Q: What does ML-r2SCAN with hybrid band edges give for the interface between Ca$_{0.5}$La$_{0.5}$O$_{1.07}$N$_{0.12}$ and InAlAs$_2$ (remark: a learned potential made the glass; this method failed a lab check)?
A: The electron barrier is 1.23 eV.

Q: What does ML-HSE06+D3 give for Ag2MgSnSeO3 (P1)?
A: The estimated band gap is 1.25 eV.

Q: What does ML-HSE06 + spin-orbit coupling give for the Si$_{0.21875}$Ge$_{0.6875}$Sn$_{0.09375}$/Ga$_{0.875}$Al$_{0.125}$As interface, coherently strained to (001)-oriented Si$_{0.25}$Ge$_{0.75}$ (remark: this method failed a lab check)?
A: The electron barrier from the first layer into the second is 0.02 eV.

Q: What does ML-r2SCAN give for a (301)-oriented surface of CoScGe (Pnma)?
A: The surface energy is 1.73 J/m2.

Q: What does ML-r2SCAN give for a (111)-oriented surface of ThPd$_3$S$_4$ (Pm$\bar{3}$n)?
A: The work function is 4.61 eV.

Task: estimate the ML-r2SCAN+rVV10 with HSE06 band edges result for a $\mathrm{As_{Se}}$ center in Ba$_3$P$_2$Se$_8$ (P2$_1$/c) (at the chemical potential limit most favorable to the defect) (remark: further charges may be stable).
Answer: formation energy with Fermi level in mid gap 2.16 eV

Task: estimate the ML-r2SCAN result for Ga$_2$HgSe$_3$ (P2$_1$/m) (evaluated at temperature T = 300 K).
Answer: isotopically pure lattice thermal conductivity 1.09 W/(m K)

Task: estimate the ML-r2SCAN result for NiBeCaH (P4/nmm).
Answer: estimated band gap 0.00 eV